Estimates from a network trained on simulations for materials that may not exist (not calculations):

[ML-DFT (r2SCAN)] Co3Ni2Pt3 in Immm, neutral Ni vacancy, Ni-rich: E_form = 1.39 eV
[ML-r2SCAN+rVV10] MgCr3AgBiTe6 in C2, neutral Ag vacancy, Ag-rich: E_form = 0.07 eV
[ML-DFT (r2SCAN)] CuAlSeTe in I212121, neutral Te vacancy, Te-rich: E_form = 2.93 eV
[ML-DFT (r2SCAN)] Hf4Ir5Rh in Pmma, neutral Rh vacancy, Rh-rich: E_form = 1.77 eV
[ML-DFT (r2SCAN)] intermetallic Ta3Ir3Bi2 in R3m, rhombohedral, neutral Ir vacancy, Ir-rich: E_form = 2.80 eV
[ML-DFT (r2SCAN)] intermetallic MnFe2PtAl4 in R-3m, rhombohedral, neutral Mn vacancy, Mn-rich: E_form = 0.14 eV
[ML-DFT (r2SCAN)] TaCo2Sb2PbS6 in F222, orthorhombic, neutral S vacancy, S-rich: E_form = 2.27 eV
[ML-DFT (r2SCAN)] Sc3Pd5Zn in P63/mcm, neutral Pd vacancy, Pd-rich: E_form = 1.63 eV
[ML-r2SCAN+rVV10] cerium cadmium aluminum sulfide Ce3CdAlS7 in P63, hexagonal, neutral Ce vacancy, Ce-rich: E_form = 6.62 eV
[ML-DFT (r2SCAN)] Ti3GeC2 MAX phase, neutral Ge vacancy, Ge-rich: E_form = 1.90 eV
[ML-r2SCAN+D4] K2SeS4 in Pnma, orthorhombic, neutral S vacancy, S-rich: E_form = 0.25 eV
[ML-DFT (r2SCAN)] strontium manganese gallium sulfide Sr2MnGaS5 in P1, triclinic, neutral Ga vacancy, Ga-rich: E_form = 3.38 eV
[ML-DFT (r2SCAN)] PbZr2Zn2 in I4/mmm, neutral Zn vacancy, Zn-rich: E_form = 1.33 eV
[ML-DFT (r2SCAN)] intermetallic LaRhGa3 in I4mm, tetragonal, neutral Rh vacancy, Rh-rich: E_form = 2.10 eV
[ML-r2SCAN+rVV10] As8O in Pca21, orthorhombic, neutral As vacancy, As-rich: E_form = 1.23 eV
[ML-DFT (r2SCAN)] HfZr3Ag2N2 in P21/c, neutral N vacancy, N-rich: E_form = 4.49 eV
[ML-r2SCAN+rVV10] platinum chromium selenide PtCrSe4 in C2/m, monoclinic, neutral Pt vacancy, Pt-rich: E_form = 2.94 eV
[ML-DFT (r2SCAN)] K3YSc2Si2B2O13 in P21/c, monoclinic, neutral O vacancy, O-rich: E_form = 6.21 eV
[ML-r2SCAN+rVV10] BaSb2Te4 in R-3m, rhombohedral, neutral Te vacancy, Te-rich: E_form = 1.73 eV
[ML-r2SCAN+rVV10] zinc cadmium sulfide Zn4CdS5 in I-4m2, tetragonal, neutral Cd vacancy, Cd-rich: E_form = 4.05 eV
[ML-r2SCAN+rVV10] bismuth indate in R3m, rhombohedral, neutral O vacancy, O-rich: E_form = 3.86 eV
[ML-DFT (r2SCAN)] Nd3GeO3 in C2/m, neutral O vacancy, O-rich: E_form = 6.31 eV
[ML-DFT (r2SCAN)] V12Cr2C5N3 in P4mm, neutral V vacancy, V-rich: E_form = 2.31 eV
[ML-DFT (r2SCAN)] LaVNiGeRu3 in Imma, neutral Ru vacancy, Ru-rich: E_form = 1.24 eV